Estimates, from a fitted model

# ML-estimated band gap [eV]; ML-estimated volume per atom [Å³]; ML-estimated Debye temperature θ_D [K]; ML-estimated thermal conductivity [W/(cm K)]
RbPb2I5 is 2.47 40.7 100 0.00334
In0.53Ga0.37Al0.07B0.03As is 0.89 24.9 280 0.0413
Rb4Cd0.99Cu0.01I6 is 4.07 44.7 100 0.00430
V0.7Fe0.3F2 is 3.44 12.07 410 0.0327
RbSmGeO4 is 5.22 16.20 350 0.0215
Rb5TlO4 is 2.11 23.3 180 0.0119
Ba2OS is 3.49 26.6 220 0.0214
CuC0.952S0.952N0.96Br0.04 is 3.85 17.07 260 0.0243
cubic Cu2.76Ni0.24NO0.396 (space group Pm-3m) is 1.34 11.97 290 0.0287
Na5CrNO4 is 2.16 13.71 400 0.0202
SiPPd is 0.97 15.96 400 0.096
HgICl is 3.11 34.1 100 0.00433
Zr2SN1.84O0.16 is 2.88 14.45 490 0.091
LiSrP is 2.10 22.0 380 0.0354
Ag2Te0.9S0.1 (space group P212121) is 0.15 22.5 150 0.00252
SrSc2HgSe5 is 1.54 24.9 220 0.0091